Properties predicted by machine learning for known or invented materials.

Q: What does ML-r2SCAN, quasi-harmonic to first order give for Au₃Pa₃Sb₄ in No. 220?
A: The r2SCAN-calculated average linear thermal expansivity at T = 300 K is 12 ppm/K.

Q: What does ML-r²SCAN give for Ir3Al on amorphous Al2O3 with 4.5 O/nm² between them (remark: a learned potential made the glass)?
A: The work per unit area to separate the interface without relaxation is 2.6 J/m².

Q: What does ML-RPBE give for the (101̄2) surface of Sn₂MnCoIr₂ in No. 156?
A: The O adsorption energy (RPBE) is 0.2 eV.

Q: What does ML-r²SCAN give for La2RuRh4B4 in Fmmm?
A: The Drude plasma energy ħΩ_p is 2.7 eV.

Task: estimate the ML-r2SCAN with HSE06 band edges result for the Ni₂B/InGaAs₂ (001) metal-semiconductor junction (remark: this method failed a lab check).
Answer: Schottky barrier Φ_n 0.0 eV

Task: estimate the ML-r2SCAN+rVV10 result for amorphous Zn46Ga33Sn21 oxide (remark: a learned potential made the glass).
Answer: mass density (ρ) 5.8 g/cm^3

Task: estimate the ML-r²SCAN result for Sc₂Ba₄NaB₈O₁₈Br₃ in No. 102.
Answer: electronic dielectric constant 3.0

Task: estimate the ML-r2SCAN+rVV10 with HSE06 band edges result for Pnnm CrB4(101) on F-43m CdTe(110) (remark: this method failed a lab check).
Answer: Schottky barrier Φ_n 0.0 eV